## Ca3Lu2Zr4Mn3Se18 (space group No. 141)
ML-r2SCAN results
largest atomic magnetic moment: 4.1 Bohr magnetons

## CuIn(CO3)(SeO3) (space group No. 146)
ML-r²SCAN+U results
largest atomic magnetic moment: 0.74 Bohr magnetons

## Ni4Sb2O9 (space group No. 150)
ML-r²SCAN+U results
largest atomic magnetic moment: 1.72 Bohr magnetons

## Sr2Sn2RuO4(SO4)5 (space group No. 1)
ML-r²SCANh results
largest atomic magnetic moment: 1.20 Bohr magnetons